Surrogate-model predictions

Ce(111) on WSi2(110) (molybdenum disilicide structure)
functional: estimated r²SCAN+rVV10
remark: this method has passed no lab check, and failed one on pairs that react
interfacial cleavage energy: 3.08 J/m²

Pm-3m ScRh3(110) on P63/mmc Ti(10-11)
functional: estimated r²SCAN+rVV10
work of separation (WoS): 5.72 J/m²

P63/mmc MnAs(10-10) on Fm-3m NaCl(100)
functional: estimated r²SCAN+rVV10
remark: this method failed a lab check: work of separation
work of separation (WoS): 0.23 J/m²

Ru(0001)/PbF2(110) (fluorite type) interface
functional: estimated r²SCAN+rVV10
remark: this method failed a lab check: a work of adhesion's change between two substrates
interfacial cleavage energy: 0.93 J/m²

hexagonal Co(0001)/CaPdF6(01-12) interface
functional: estimated r²SCAN+rVV10
remark: this method failed a lab check: work of separation
work of separation (WoS): 2.17 J/m²

Pd(111)/YCu5(10-10) interface
functional: estimated r²SCAN+rVV10
work of separation (WoS): 4.25 J/m²

TaO2(100)/ZrSiSe(001) interface
functional: estimated r²SCAN+rVV10
work of separation (WoS): 0.3 J/m²

HfTe5(010)/Ti4O5(101) interface
functional: estimated r²SCAN+rVV10
work of separation (WoS): 1.78 J/m²